These calculated values have been blurred a little, so none is exact

## Ge-I, single Ge vacancy paired with substitutional As on the Ge site at nearest-neighbour distance
approximate HSE06 results
pair binding energy (As_Ge(+1) + v_Ge(-3) → As_Ge–v_Ge(-2)): 1.37 eV

## monoclinic HfO2, nearest-neighbour configuration of the Lu-on-Hf substitution and a single Sr atom replacing Hf
approximate HSE06 results
remark: the host may rearrange around Lu_Hf–Sr_Hf(0); the host may rearrange around Sr_Hf(0)
binding energy of the neutral pair: 0.22 eV

## beta-Ga2O3 (C2/m), Ti substituting for Ga next to the H_i defect
approximate HSE06 results
neutral complex dissociation energy: 0.28 eV

## wurtzite GaN, nearest-neighbor pair of a H_i interstitial and Cd substituting for Ga
approximate HSE06 results
pair binding energy for a Fermi level at the conduction band's bottom: 0.55 eV

## wurtzite AlN, Ga substituting for Al paired with substitutional Mg on the Al sublattice
approximate HSE06 results
binding energy (Fermi level at the valence band's top): -0.03 eV

## 4H-SiC, Be_Si-Ti_Si pair
approximate HSE06 results
equilibrium binding energy at mid-gap: 0.15 eV

## 2H-WSe2 (P63/mmc), nearest-neighbour pair of Re substituting for W and a single O atom replacing Se
approximate HSE06 results
remark: the donor level of Re_W is probably too deep
binding energy in the neutral charge state: -0.46 eV

## monoclinic ZrO2, complex of chlorine replacing an oxygen atom and a Nb_Zr substitution
approximate HSE06 results
binding energy (positive if they attract) (Cl_O(+1) + Nb_Zr(-1) → Cl_O–Nb_Zr(0)): 0.37 eV

## α-quartz SiO2 (P3221), B_Si-Sn_Si complex
approximate HSE06 results
fixed-charge binding energy (q = -1): 0.38 eV

## diamond cubic Si, Au on Si's site next to interstitial C
approximate HSE06 results
remark: Au_Si–C_i(+1) can rearrange into a lower defect; Au_Si–C_i can rearrange into a lower defect
binding energy of the complex formed via Au_Si(0) + C_i(+1) → Au_Si–C_i(+1): 1.52 eV

## beta-Si3N4 (P63/m), nearest-neighbor pair of an O atom occupying a N site and C replacing a Si atom
approximate HSE06 results
remark: the host may rearrange around O_N(0)
binding energy with pair and constituents neutral: 2.76 eV

## bixbyite In2O3, Si_In-H_i complex
approximate HSE06 results
stabilization energy of the pair in Si_In(+1) + H_i(+1) → Si_In–H_i(+2): -0.03 eV

## ZrSiO4 (I41/amd), substitutional P on the Si site paired with the Zr vacancy at nearest-neighbour distance
approximate HSE06 results
remark: P_Si–v_Zr can rearrange into a lower defect; v_Zr(-4) may not be converged
pair binding energy (P_Si(+1) + v_Zr(-4) → P_Si–v_Zr(-3)): 1.6 eV